Surrogate-model predictions

According to surrogate r2SCAN+rVV10, TiO₂(110) [P4₂/mnm] on top of rhombohedral RbLaO₂(0001) has a work per unit area to separate the interface into two free surfaces of 0.4 J/m^2. According to surrogate r2SCAN+rVV10, tetragonal K₂PtCl₄(001) on top of ferroelectric orthorhombic HfO₂(100) has a work per unit area to separate the interface into two free surfaces of 0.3 J/m^2. According to surrogate r2SCAN+rVV10, tetragonal FeNi(001) on top of tetragonal SrGa₄(112) has a work per unit area to separate the interface into two free surfaces of 2.6 J/m^2. According to surrogate r2SCAN+rVV10, Ca(111) on Y-terminated YB₂(11−21) (aluminium diboride structure) (remark: this method has passed no lab check, and failed one on pairs that react) has a reversible work per unit area to separate the interface into two free surfaces of 1.3 J/m^2. According to surrogate r2SCAN+rVV10, hexagonal ZnO(10-10) on top of orthorhombic BaCO₃(001) has a work per unit area to separate the interface into two free surfaces of 1.1 J/m^2. At the surrogate r2SCAN+rVV10 level, orthorhombic Ir₂Si(001) on top of β′-TaRu(101) shows a work per unit area to separate the interface into two free surfaces of 4.8 J/m^2. At the surrogate r2SCAN+rVV10 level, rhombohedral KHoS₂(0001) on top of tetragonal BiOI(001) shows a work per unit area to separate the interface into two free surfaces of 0.2 J/m^2. According to surrogate r2SCAN+rVV10, tetragonal Zr₂Ni(110) on top of rhombohedral NiTiO₃(0001) (remark: this method failed a lab check: work of separation) has a work per unit area to separate the interface into two free surfaces of 3.8 J/m^2. According to surrogate r2SCAN+rVV10, tetragonal VNi₃(101) on top of L12 Ni₃Si(111) has a work per unit area to separate the interface into two free surfaces of 4.7 J/m^2. At the surrogate r2SCAN+rVV10 level, I4/mmm Bi2O2Se(112) on P63/mmc Li3As(10-11) shows a work per unit area to separate the interface into two free surfaces of 1.3 J/m^2. According to surrogate r2SCAN+rVV10, Cmcm ScGe(010) on Pmmn RuB2(001) has a work per unit area to separate the interface into two free surfaces of 3.3 J/m^2. At the surrogate r2SCAN+rVV10 level, orthorhombic V₃B₄(110) on top of orthorhombic YGe(010) shows a work per unit area to separate the interface into two free surfaces of 3 J/m^2.